Learned estimates of DFT results for materials that may not exist (not simulated directly)

We ran ML-HSE06 on the (001) Ba3Hf2O7 surface [I4/mmm] (from the bulk band edges) and found that its ionisation energy is 4.60 eV.
We ran ML-r²SCAN with hybrid band edges on 4H-SiC covered by a-Mn2Zn2S9 (remark: a learned potential made the glass; this method failed a lab check) and found that its conduction-band offset ΔEc (insulator relative to the semiconductor) is 0.63 eV.
We ran ML-r²SCAN on the (01-12) BeLu2O4 surface [R-3] and found that its surface energy is 1.26 J m⁻².
We ran ML-r²SCAN+rVV10 on single-layer PtSe2/Pd(111) and found that its unrelaxed work of adhesion is 1.69 J m⁻².
We ran ML-r²SCAN on the (211) surface of LiBC2O6 [I-42d] and found that its ionisation energy is 7.48 eV.
We ran ML-r²SCAN, quasi-harmonic to first order on PtHfO4 [I41md] and found that its mean linear thermal expansion coefficient at 300 K from r2SCAN is 2.5 ppm/K.
We ran ML-HSE06 on YInGa2 [P63/mmc] and found that its estimated band gap is 0.00 eV.
We ran ML-r²SCAN on a neutral vacant Mg site in MgGaPt2 [Fm-3m] (Mg-rich) and found that its defect formation enthalpy ΔHf is 1.61 eV.
We ran ML-HSE06 on a learned potential's paths on migration of the O vacancy in YLuO3 [Pnma] (ion charge: -2, path: the easiest) and found that its activation energy for migration is 0.42 eV.
When NiGa2S4 [C2] is calculated with ML-r²SCAN, the r2SCAN-BTE orientationally averaged lattice thermal conductivity at 300 K in the isotopically pure limit is 11.7 W/mK.
When a neutral vacant Co site in V8Co [I4/mmm] (Co-rich) is calculated with ML-r²SCAN, the defect formation enthalpy ΔHf is 2.78 eV.
When the (110) TlGa2As3 surface [Cmc21] is calculated with an ML model of the study of adsorption in HSE06 (starting from r²SCAN+rVV10's structures), the adsorption energy E_ads of O at the HSE06 level is 1.32 eV.
When amorphous Si61B27Al6N6 oxide is calculated with ML-r²SCAN with HSE06's shift (remark: a learned potential made the glass; this method failed a lab check), the estimated optical band gap Eg from the Tauc plot is 7.36 eV.
We ran ML-GGA-PBEsol on Sc2AlTe [Cmcm] and found that its shear elastic modulus is 40.0 GPa.
We ran ML-HSE06 on interstitial H in YSc3Se6 [P21/m] (remark: further charges may be stable) and found that its (+1/0) charge transition level above the VBM is 1.12 eV.
We ran ML-r²SCAN on LaScZrIr2 [I-4m2] and found that its estimated band gap is 0.00 eV.
We ran ML-r²SCAN+rVV10 on a-Si21Sb40Te39 (remark: a learned potential made the glass) and found that its elastic modulus (E) is 25.2 GPa.
When Rb2LaTl2ICl5 [P212121] is calculated with ML-r²SCAN+rVV10, the conduction-band effective mass is 5.7 m_e.
We ran ML-r²SCAN on a learned potential's paths on migration of the N vacancy in BiCe2N2 [I4/mmm] (path: the easiest) and found that its activation energy for migration is 0.96 eV.
When BeIn2GeP4 [I-42m] is calculated with ML-HSE06, the enthalpy of formation is -0.25 eV atom⁻¹.
We ran ML-r²SCAN on a-Sn53Ga17In5Se25 (remark: a learned potential made the glass) and found that its static relative permittivity is 27.6.
When the (110) W3Cu surface [Pm-3n] is calculated with ML-GGA-PBEsol, the surface energy is 3.25 J m⁻².
We ran ML-r²SCAN on Sc4SbI5 [C2/m] and found that its shear elastic modulus is 15.7 GPa.
When interstitial Pd in PdS2 [R-3m] is calculated with ML-r²SCAN+rVV10 with HSE06 band edges (remark: further charges may be stable), the (0/−1) charge transition level above the VBM is 0.93 eV.
We ran ML-r²SCAN on a-SiO2/(Tb,Nd)Ox/a-HfO2 (Tb:Nd = 75:25 in the interlayer) (remark: a learned potential made the glass; this method failed a lab check; the HfO2 is largely crystalline) and found that its shift in threshold voltage is -0.461 V.
We ran ML-r²SCAN with HSE06's shift on amorphous 72.5HfO2·23.8SiO2·3.6La2O3 (remark: a learned potential made the glass; this method failed a lab check) and found that its estimated optical band gap Eg from the Tauc plot is 5.73 eV.
We ran ML-r²SCAN+rVV10 on Cs3(SH)S [P21/c] (remark: without LO-TO splitting) and found that its ω_max(Γ) is 1928 1/cm.
When the (110) Zr3Zn surface [Pm-3m] is calculated with ML-r²SCAN, the surface energy is 1.87 J m⁻².
When MgWMo2Se6 [C2/m] is calculated with ML-r²SCAN+rVV10, the compression modulus is 62 GPa.
When Ti2RuO [P63/mmc] is calculated with ML-r²SCAN, the shear elastic modulus is 86 GPa.
When a Se-on-Ga antisite in CdGa2Se4 [I-4] is calculated with ML-HSE06 (remark: further charges may be stable), the (0/−1) charge transition level above the VBM is 1.37 eV.
We ran ML-r²SCAN on the (20-1) La5NPt4 surface [C2/m] and found that its surface energy is 0.79 J m⁻².